Estimated by a model fitted to DFT

According to ML-r2SCAN+rVV10, hexagonal TaSi$_{2}$(0001) on top of β-Zr$_{2}$N$_{2}$S(0001) (remark: this method failed a lab check: work of separation) has a work of interfacial separation of 2.11 J m-2.

According to ML-r2SCAN+rVV10, Pm-3m LaCd(110) on P63/mcm Zr5Si3(10-10) has a work of interfacial separation of 2.55 J m-2.

At the ML-r2SCAN+rVV10 level, monoclinic MgV$_{2}$O$_{6}$(001) on top of orthorhombic AgCuS(001) shows a work of interfacial separation of 0.62 J m-2.

At the ML-r2SCAN+rVV10 level, Na(110) in contact with B-ended aluminium diboride-type ScB$_{2}$(0001) (remark: this method has passed no lab check, and failed one on pairs that react) shows a work of separation (WoS) of 2.29 J m-2.

According to ML-r2SCAN+rVV10, Ti(0001) in contact with In$_{2}$O$_{3}$(01$\bar{1}$2) (corundum type) (remark: this method failed a lab check: a work of adhesion's change between two substrates) has a work of separation (WoS) of 4.98 J m-2.

According to ML-r2SCAN+rVV10, hexagonal Ti(0001) on top of cubic Rb$_{2}$Te(110) (remark: this method failed a lab check: work of separation) has a work of interfacial separation of 0.89 J m-2.

According to ML-r2SCAN+rVV10, face-centered cubic Ag(111) on top of tetragonal GeO$_{2}$(100) (remark: this method failed a lab check: work of separation) has a work of interfacial separation of 0.66 J m-2.

At the ML-r2SCAN+rVV10 level, L10 MnPt(101) on top of hexagonal Ru(10$\bar{1}$1) shows a work of interfacial separation of 4.55 J m-2.